{"compound": "In2Al5As3Te6", "space_group": "F222, no. 22", "method": "ML-HSE06", "predicted VBM–CBM gap [eV]": 1.52}
{"compound": "Na2In2GeS6", "space_group": "Cc", "method": "ML-GW (G₀W₀@r2SCAN)", "predicted VBM–CBM gap [eV]": 3.84}
{"compound": "Ti2H6Se", "space_group": "Pbcn, no. 60", "method": "ML-HSE06", "predicted VBM–CBM gap [eV]": 0.73}
{"compound": "CuPdO2", "space_group": "R-3m, no. 166", "method": "ML-HSE06", "predicted VBM–CBM gap [eV]": 1.05}
{"compound": "CsTlFeBr6", "space_group": "P312, no. 149", "method": "ML-HSE06", "predicted VBM–CBM gap [eV]": 1.40}
{"compound": "K3Sr2Cl7", "space_group": "I4/mmm, no. 139", "method": "ML-HSE06", "predicted VBM–CBM gap [eV]": 6.22}
{"compound": "Na3Li2Bi5TeSe9", "space_group": "P21, no. 4", "method": "ML-HSE06", "predicted VBM–CBM gap [eV]": 1.38}
{"compound": "Sc7In24SbS48", "space_group": "R3", "method": "ML-HSE06", "predicted VBM–CBM gap [eV]": 1.46}
{"compound": "NaAl15H2O24", "space_group": "P-3, no. 147", "method": "ML-HSE06", "predicted VBM–CBM gap [eV]": 7.42}
{"compound": "CoTi3V2(PO4)6", "space_group": "P1", "method": "ML-HSE06+D3", "predicted VBM–CBM gap [eV]": 1.51}
{"compound": "Zn4Se3S", "space_group": "R3m", "method": "ML-DD-r2SCANH with spin-orbit coupling", "predicted VBM–CBM gap [eV]": 2.87}
{"compound": "K12PbHg11Sb12Se36", "space_group": "Cm, no. 8", "method": "ML-HSE06", "predicted VBM–CBM gap [eV]": 1.67}